Estimates, from a fitted model

Table. ML-estimated ionization energy [eV].
Cs₂PtN₄C₄Cl₂ 7.08
SnH5CN2Cl3 6.83
Cd₃(SI)₂ 6.83
CoCON 6.42
AlAs0.99Sb0.01 5.87
Cu3V2H4O10 7.69
Y₀.₉₈La₀.₀₂AgSe₂ 6.02
LiK₂As 2.62
SrSn0.97Bi0.03O3 7.25
Ba₃Zn₁₂As₁₀ 4.37
SrTlSeF 4.84
CuGeTe₂ 5.21
cubic GeH₆CI₃N (Pm3̄m) 5.41
FeSe₄V₂ 5.54
Eu4Zn5Ge3P10 4.31
Zn0.44Sn1.56N2 5.16